ML-r²SCAN gives Al₂Nb₃N (P4₁32) a direction-averaged coefficient of linear thermal expansion (CLTE) at room temperature of 7 ppm/°C.
ML-r²SCAN, quasi-harmonic to first order predicts that Ga₄Ti₁₀Zr₅Mg₈ (P4₁2₁2) has a mean linear thermal expansion coefficient at room temperature from r2SCAN of 11 ppm/°C.
ML-r²SCAN, quasi-harmonic to first order predicts that Pd₃Ca₄Si (Pmm2) has a mean linear thermal expansion coefficient at room temperature from r2SCAN of 15 ppm/°C.
ML-r²SCAN, quasi-harmonic to first order gives ScZn2Sn (P4/mmm) a mean linear thermal expansion coefficient at room temperature from r2SCAN of 17 ppm/°C.
ML-r²SCAN, quasi-harmonic to first order gives Zr₂CH (P3m1) a mean linear thermal expansion coefficient at room temperature from r2SCAN of 6 ppm/°C.
ML-r²SCAN, quasi-harmonic to first order gives Al₂MnSi (P6₃/mmc) a mean linear thermal expansion coefficient at room temperature from r2SCAN of 10 ppm/°C.
ML-r²SCAN, quasi-harmonic to first order gives ZrNb2Sn4Te6O7 (P-1) a mean linear thermal expansion coefficient at room temperature from r2SCAN of 13 ppm/°C.
ML-r²SCAN, quasi-harmonic to first order predicts that Mg2GaO4 (Fd-3m) has a mean linear thermal expansion coefficient at room temperature from r2SCAN of 7 ppm/°C.
ML-r²SCAN predicts that G-phase Al₁₆Ni₇Sc₆ has a direction-averaged coefficient of linear thermal expansion (CLTE) at room temperature of 10 ppm/°C.
ML-r²SCAN+rVV10, quasi-harmonic to first order predicts that As₇P (I4₁/amd) has a mean linear thermal expansion coefficient at room temperature from r2SCAN of 11 ppm/°C.
ML-r²SCAN, quasi-harmonic to first order gives BiIn₆Ca₂ (P6̄2m) a mean linear thermal expansion coefficient at room temperature from r2SCAN of 22 ppm/°C.
ML-r²SCAN predicts that Ag5SnSe6 (C2/m) has a direction-averaged coefficient of linear thermal expansion (CLTE) at room temperature of 19 ppm/°C.
ML-r²SCAN predicts that Ti₃₆La₃Si₂N₃₅ (Cmmm) has a direction-averaged coefficient of linear thermal expansion (CLTE) at room temperature of 8 ppm/°C.
ML-r²SCAN, quasi-harmonic to first order gives La₃C₁₉ (Cm) a mean linear thermal expansion coefficient at room temperature from r2SCAN of 6 ppm/°C.
ML-r²SCAN, quasi-harmonic to first order predicts that Sn₂TiCaC₇ (P4̄3m) has a mean linear thermal expansion coefficient at room temperature from r2SCAN of 7 ppm/°C.
ML-r²SCAN predicts that AGS (I4̄2d) has a direction-averaged coefficient of linear thermal expansion (CLTE) at room temperature of 7 ppm/°C.